Formula	Symmetry	Theory	Highest electromechanical coupling constant K² (thickness mode) [%]
Ba₂MgP₂	No. 36	ML-r2SCAN+rVV10 and r2SCAN	1.7
GaAlSe₃	No. 160	ML-r2SCAN+rVV10 and r2SCAN	0.8
Mg₂CdSe₃	No. 36	ML-r2SCAN	2.8
LiCu3ZrSe4	P-43m	ML-r2SCAN	0.3
CdTiSi₃O₉	No. 188	ML-r2SCAN	0.1
MgY2Se4	I-42d	ML-r2SCAN+rVV10 and r2SCAN	0.8
MgZnTeS	No. 160	ML-r2SCAN	0.6
Mg5Be9Zn6Se20	Amm2	ML-r2SCAN+rVV10 and r2SCAN	0.1